Estimates, from a fitted model

Columns: ML-estimated highest zone-center phonon frequency [cm⁻¹]; ML-estimated atomic volume [Å³]
Ho₂Te₂H₂SeO₁₁: 1624 12.8
VAg(SbSe₃)₂: 293 25
W₄O₉: 722 11.4
CeCr₃(AlO₃)₄: 794 9.6
KNiC₂: 1945 21
Zn3Cr6Sb2Te15: 243 27
Ca₂Cl₂FeO₂: 578 16.6
Ba₂V₁.₁₂Re₀.₈₈O₆: 710 12.9
Ba₅Nb₂Ta₂S₁₅: 438 24
MnNi₂O₄: 653 9.9
Co1.55Rh1.45O4: 608 10.4
YAlGa: 341 21
Cr₂Ga₂C: 602 12.5
Sr₂CaN₂: 426 21
Ta₃Cl₈: 420 23
AgVH₂I₂O₉: 1776 12.9
Zr(SeO₄)₂ (P2₁3, cubic): 1023 14.2
Ni₃Ba₂Fe₄Co₆Se₁₈: 278 19.5
Cs₁₁Al₆H₂₉: 1612 20
K₁.₅Cs₀.₅PdF₄: 535 18.5
Dy₂N₃Si₄: 716 14.9
Rb₂ZrBr₆ (Fm-3m, cubic): 232 34
Sc₂SiSe: 347 20
HgSe₀.₄₇Te₀.₅₃: 157 31